This document contains no calculations or measurements, only machine-learned estimates of what each named method would give. Some random noise has been added.

According to ML-hybrid DFT (HSE06), the neutral binding energy (referenced to the two isolated neutral defects, positive if pairing is favoured) for ML molybdenum diselenide containing a single antimony atom replacing Se and niobium occupying one Mo site as nearest neighbours equals 0.7 eV.
The ML-hybrid DFT (HSE06) result for the interstitial trapping energy (energy before capture minus energy after, neutral charge states throughout) of diamond cubic Si (Fd-3m) containing the boron interstitial attached to the Bi2V cluster is about 5.14 eV.
For the complex binding energy for neutral pair from neutral constituents (positive = bound) of a defect pair of a substitutional sodium atom and vanadium in an interstitial position in Si, ML-hybrid DFT (HSE06) yields 2.5 eV.
The ML-hybrid DFT (HSE06) binding energy (positive if bound) for neutral defects for a titanium–indium defect pair (Ti(Ge)–In(Ge)) in quartz-type GeO2 is about 0.9 eV.
Within ML-DFT (r2SCAN), the segregation energy (dopant energy at the best interface site minus that inside the semiconductor) for the Fe_i defect at an interface site in the RhGa/silicon (001) stack (remark: an idealized interface) comes to -2.35 eV.
For reference, the ML-hybrid DFT (HSE06) E_bind (positive if bound) for neutral defects for a nearest-neighbor Pd_Si–Na_Ge pair in zinc-blende Si0.5Ge0.5 (No. 216, ordered alloy structure) is 1.8 eV.
Note on tungsten (110) deposited over chlorine at an areal density of 9.4 nm^-2 on iridium oxide (100) (remark: not checked against measurements): interfacial work of separation with ML-DFT (r2SCAN) is about 0.13 J/m2.
Using ML-hybrid DFT (HSE06), we find that the association energy (positive means attraction) for neutral defects for the fluorine-bismuth pair (F_i–Bi_Be) in bromellite (BeO) is 6.60 eV.
For a pair made of tungsten substituting for germanium and boron substituting for silicon in zinc blende SiGe (F$\bar{4}$3m, #216, ordered alloy phase), the ML-hybrid DFT (HSE06) binding energy (positive if they attract) (between neutral defects) is 0.25 eV.
Question: For the Pt_i-As_O complex in quartz (silicon(IV) oxide) (P3221), what is the binding energy of the complex for neutral pair from neutral constituents (isolated defects minus complex) in ML-hybrid DFT (HSE06)? Answer: about 5.1 eV.
Property: relaxed work of separation (impurity left on the energetically preferred surface); system: rhodium silicide (001) covered first with 7.3 atoms/nm² of sulfur and then with cadmium (0001) (remark: this method has passed no lab check, and failed one on pairs that react); ML-r²SCAN+rVV10 value: 0.9 J/m2.
We report the ML-hybrid DFT (HSE06) binding energy of the complex (neutral defects, positive = bound) for strontium incorporated on the copper sublattice complexed with antimony incorporated on the oxygen sublattice in cuprite (Cu2O) as 0.3 eV.
